These calculated values have been blurred a little, so none is exact.

The Schottky barrier to the conduction band that approximate r2SCAN with HSE06 band edges assigns to VSi2/CdS(0001) (remark: this method failed a lab check: a barrier's change between two contacts on one III–V crystal; this method failed a lab check: a barrier's change between two nitrides or other such compounds on Si or Ge) is about 0.08 eV.
Our approximate r2SCAN+rVV10 with HSE06 band edges estimate of the valence band step from WSSe to TeO2 for a WSSe/TeO2 van der Waals heterostructure (remark: this method failed a lab check: barrier for holes) is about -1.37 eV.
With exchange and correlation described by approximate HSE06 hybrid DFT, the E_c − ε(+1/+2) for an oxygen divacancy (VO–VO) in hafnia (HfO2) (Pca2_1, #29) is about 2.7 eV.
In the approximate r2SCAN+rVV10 with HSE06 band edges description of P-31m BaSb2O6(10-12) on P-1 HfZrO4(001) [baddeleyite (001)], the conduction band step from HfZrO4 to BaSb2O6 is about 0.42 eV.
Approximate r2SCAN meta-GGA predicts the metastable ε(+2/+3) − E_v for a S–Cl defect pair (SO–ClO) in β-gallium(III) oxide (C2/m, #12) to be 1.09 eV.
